Approximate values: calculated results with some random noise added.

Note on silica (101) (I4̄2d) on cubic gallium nitride (110): conduction-band offset (SiO₂ minus GaN) with approximate r²SCAN+rVV10 with HSE06 band edges is 2.78 eV.
Density functional theory with approximate r²SCAN+rVV10 with HSE06 band edges puts the conduction-band offset (SrN₂O₆ minus HfO₂) for cubic SrN₂O₆ (111) on cubic hafnium oxide (111) at about -2.08 eV.
Turning to trigonal lanthanum oxide (0001) on rhombohedral thallium(I) oxide (0001), the approximate r²SCAN+rVV10 with HSE06 band edges conduction-band offset (La₂O₃ minus Tl₂O) amounts to about 2.75 eV.
As for monoclinic yttrium orthosilicate (101̄) on rhombohedral AgScO₂ (011̄2), the conduction-band offset (Y₂SiO₅ minus AgScO₂) with approximate r²SCAN+rVV10 with HSE06 band edges comes out at 1.57 eV.
In the approximate r²SCAN+rVV10 with HSE06 band edges description of Fm-3m GeTe(100) on Fm-3m LaP(100), the conduction-band offset (GeTe minus LaP) is about 0.86 eV.
Modelling rock-salt lithium fluoride (100) on rhombohedral indium monoselenide (0001) with approximate r²SCAN+rVV10 with HSE06 band edges, one finds that the conduction-band offset (LiF minus InSe) is about 7.23 eV.
In the approximate r²SCAN+rVV10 with HSE06 band edges description of cubic hafnium oxide (111) on rhombohedral KDyS₂ (0001) (remark: 4f levels left out), the conduction-band offset (HfO₂ minus KDyS₂) is -2.56 eV.
The short answer is that the approximate r²SCAN+rVV10 with HSE06 band edges conduction-band offset (ZrS₃ minus Dy₂O₃) for monoclinic zirconium trisulfide (001) on cubic dysprosium oxide (110) (remark: 4f levels left out) is -4.6 eV.
The approximate r²SCAN+rVV10 with HSE06 band edges prediction for the conduction-band offset (Mg₂Si minus MnF₂) of Fm-3m Mg2Si(110) on P42/mnm MnF2(110) is about -1.6 eV.
The entry for orthorhombic antimony trisulfide (101) on tetragonal digallium pentatelluride (101) records the approximate r²SCAN+rVV10 with HSE06 band edges conduction-band offset (Sb₂S₃ minus Ga₂Te₅) as -0.46 eV.
